Machine-learning estimates, not calculations

| Compound | Space group | Case | Functional | Remark | Result |
|---|---|---|---|---|---|
| monoclinic ZrO2 | P21/c | I-on-O substitution complexed with a F interstitial defect | ML-HSE06 hybrid DFT | - | binding energy (positive if they attract) (I_O(-1) + F_i(-1) → I_O–F_i(-2)) 0.62 eV |
| wurtzite AlN | - | La-on-Al substitution complexed with a Be interstitial defect | ML-predicted HSE06 hybrid DFT | - | binding energy (positive if they attract) (between neutral defects) 0.41 eV |
| α-Al2O3 | R-3c | Hf on Al's site next to Na on Al's site | surrogate HSE06 hybrid DFT | shallow levels aren't counted | transition level below conduction band (+2/+1) 7.91 eV |
| 4H-SiC | - | Mg-on-C substitution complexed with a vanadium-on-Si substitution | ML-predicted HSE06 hybrid DFT | - | binding energy (positive if they attract) (Mg_C(+2) + vanadium_Si(+1) → Mg_C–vanadium_Si(+3)) 0.59 eV |
| zinc-blende ZnTe | F-43m | H diffusing interstitially, 1+ charge state | ML-predicted r2SCAN meta-GGA | - | migration barrier 0.53 eV |
| tetragonal rutile SnO2 | - | Nb-on-Sn substitution complexed with an Y-on-Sn substitution | surrogate HSE06 hybrid DFT | - | binding energy (positive if they attract) (Nb_Sn(+1) + Y_Sn(0) → Nb_Sn–Y_Sn(+1)) 0.48 eV |
| monoclinic HfO2 | P21/c | Nb on Hf's site next to Zr on Hf's site | estimated HSE06 hybrid DFT | - | binding energy (positive if they attract) (Nb_Hf(-1) + Zr_Hf(0) → Nb_Hf–Zr_Hf(-1)) 0.02 eV |
| wurtzite GaN | P63mc | O on N's site next to interstitial Be | ML-estimated HSE06 hybrid DFT | shallow levels aren't counted | transition level above valence band (+3/+1) 2.56 eV |
| HfZrO4 | Pc | Ga on Hf's site next to interstitial H, an ordered alloy | ML-predicted HSE06 hybrid DFT | - | binding energy (positive if they attract) (Ga_Hf(0) + H_i(+1) → Ga_Hf–H_i(+1)) 0.31 eV |
| Si2N2O | Cmc21 | C-on-Si substitution complexed with a Ta-on-Si substitution | estimated HSE06 hybrid DFT | - | binding energy (positive if they attract) (C_Si(0) + Ta_Si(0) → C_Si–Ta_Si(0)) 0.96 eV |
| zinc-blende ZnSe | F-43m | Zn vacancy complexed with a K interstitial defect | surrogate HSE06 hybrid DFT | - | binding energy (positive if they attract) (Fermi level at the valence band's top) 0.53 eV |
| antiferrodistortive SrTiO3 | - | F-on-O substitution complexed with a Li interstitial defect | ML-predicted HSE06 hybrid DFT | - | binding energy (positive if they attract) (between neutral defects) -0.13 eV |
| diamond (C) | - | substitutional Si complexed with a Cr interstitial defect | ML-HSE06 hybrid DFT | - | binding energy (positive if they attract) (Si_C(0) + Cr_i(+1) → Si_C–Cr_i(+1)) 0.35 eV |
| cubic GaAs | - | Al-on-Ga substitution complexed with an O interstitial defect | surrogate HSE06 hybrid DFT | - | binding energy (positive if they attract) (Al_Ga(0) + O_i(0) → Al_Ga–O_i(0)) 0.31 eV |
| diamond cubic Si | Fd-3m | C on Si's site next to Sr on Si's site | estimated HSE06 hybrid DFT | shallow levels aren't counted | transition level above valence band (+1/0) 0.26 eV |
| diamond-cubic Ge | Fd-3m | C on Ge's site next to F on Ge's site | ML-estimated HSE06 hybrid DFT | - | binding energy (positive if they attract) (C_Ge(0) + F_Ge(-1) + 2 e⁻ → C_Ge–F_Ge(-3)) 0.93 eV |